Neural-network predictions for possibly hypothetical materials (not simulated directly)

In<sub>2</sub>Au<sub>5</sub>Cu<sub>5</sub> [C2/m, no. 12]; ML-DFT (r2SCAN); formation enthalpy -0.07 eV atom⁻¹
TiPb<sub>3</sub>O<sub>5</sub> [Pnma, no. 62]; ML-DFT (r2SCAN); estimated bandgap 2.62 eV
ordered In<sub>0.5</sub>Ga<sub>0.5</sub>Cl<sub>3</sub> [P-1, no. 2]; ML-r²SCAN+rVV10; bulk modulus B<sub>0</sub> 16.1 GPa
Ba2GaGeN [P21/m], Ca on Ba's site; ML-r²SCAN+rVV10 with HSE06 band edges (remark: further charges may be stable); (1-/0) thermodynamic transition level above the valence band edge 0.71 eV
ordered YTiI<sub>0.5</sub>Br<sub>0.5</sub>O<sub>3</sub> [C2/m, no. 12]; ML-DFT (r2SCAN); modulus of rigidity (G) 25.6 GPa
CaBiKCl<sub>6</sub> [P1, no. 1]; ML-r²SCAN+rVV10; m<sub>h</sub> 8.0 mₑ
non-crystalline SiO<sub>2</sub>-Y<sub>2</sub>O<sub>3</sub>-Al<sub>2</sub>O<sub>3</sub> (15.8 mol% Y<sub>2</sub>O<sub>3</sub> and 10.8 mol% Al<sub>2</sub>O<sub>3</sub>, balance SiO<sub>2</sub>); ML-DFT (r2SCAN) (remark: a learned potential made the glass); estimated electronic band gap taking tail states into account 4.68 eV
YOF [R-3m], neutral Y vacancy, Y-rich; ML-DFT (r2SCAN); E<sub>f</sub> 14.16 eV